These calculated values have been blurred a little, so none is exact.

For the Si0.5Ge0.5/Ge(001) heterojunction with an interfacial Ge or Si atom replaced by Sb (0.78×10¹⁴ per cm²) (remark: the alloy is an ordered stand-in), we find the approximate r2SCAN meta-GGA segregation energy (from the interior of Si0.5Ge0.5) to be about 0.09 eV.
Within the approximate HSE06 hybrid DFT approximation, the transition level above valence band (0/-1) for a defect pair of germanium on the zirconium site and yttrium on the zirconium site in monoclinic zirconia takes the value 0.73 eV.
Going by approximate r2SCAN meta-GGA, the transition level above valence band (-1/-2) for a defect pair of nitrogen on the oxygen site and zinc on the gallium site in monoclinic gallium oxide should be about 2.57 eV.
The approximate HSE06 hybrid DFT data give the binding energy (positive if they attract) (between neutral defects) for a defect pair of carbon on the oxygen site and nitrogen on the oxygen site in monoclinic HZO (Pc, #7, an ordered alloy) (remark: a level of C_O–N_O may be missing) as about 3.18 eV.
Modelling Li as an interstitial at the interface of Si0.75Ge0.25 on Si(001) (0.84×10¹⁴ per cm²) (remark: the alloy is an ordered stand-in) with approximate r2SCAN meta-GGA, one finds that the segregation energy (from the interior of Si) is about -0.14 eV.
Approximate r²SCAN+rVV10 with HSE06 band edges | 1L-lanthanum oxychloride/1L-zirconium disulfide | electron barrier from the lower sheet into the upper | about 2.95 eV
The short answer is that the approximate r2SCAN meta-GGA upper bound on the migration barrier (within the (0 1 0) plane) for V_{O}-mediated F_{O} diffusion in polar orthorhombic hafnium oxide (q = +1) (remark: At the highest saddle the closed shell isn't the lowest electronic state; If the spin changes on the way, to 2 unpaired electrons, the barrier in r2SCAN could be as low as 2.42 eV; If the spin changes on the way, to 2 unpaired electrons, the barrier in HSE06 could be as low as 2.57 eV; In r2SCAN, in the smaller cell, this record's own spin lies at only 1.73 eV at the highest saddle of the path with 2 unpaired electrons) is 2.41 eV.
The approximate HSE06 hybrid DFT number for the metastable transition level below conduction band (+2/+1) of a defect pair of fluorine on the oxygen site and antimony on the germanium site in rutile germanium dioxide is about 0.49 eV.
Modelling a Σ5(310) grain boundary in Mo with C in hole 1 with approximate r²SCAN (Ansatz, on a learned potential's structure, coarse mesh), one finds that the segregation energy per defect is -2.6 eV.
The approximate r2SCAN meta-GGA functional places the segregation energy (from the interior of GaAs) for interfacial As-site Bi in the Al0.5Ga0.5As/GaAs(001) heterostructure (1.56×10¹⁴ per cm²) at about 0.0 eV.
Next is Na in an interfacial interstitial site of the Si0.75Ge0.25/Si(110) heterostructure (1.19×10¹⁴ per cm²) (remark: the alloy is an ordered stand-in), where approximate r2SCAN meta-GGA puts the energy relative to the main interface site (as an interstitial, in the interior of Si) at 0.19 eV.
The entry for a defect pair of boron on the silicon site and tin on the germanium site in zinc-blende SiGe (F-43m, #216, an ordered alloy) (remark: B_Si–Sn_Ge(-1) can rearrange into a lower defect; B_Si(-1) can rearrange into a lower defect; Sn_Ge(0) can rearrange into a lower defect) records the approximate HSE06 hybrid DFT binding energy (positive if they attract) (Fermi level at the conduction band's bottom) as -0.05 eV.
In the approximate r2SCAN meta-GGA description of silicon hopping between interstitial positions in zinc-blende ZnTe (q = +2), the migration barrier (in all three dimensions) is about 1.28 eV.
For the binding energy (positive if they attract) (Bi_Si(+1) + Si_i(-1) → Bi_Si–Si_i(0)) for Bi on Si's site next to interstitial Si in diamond cubic Si (Fd-3m), the approximate HSE06 hybrid DFT value is 0.7 eV.
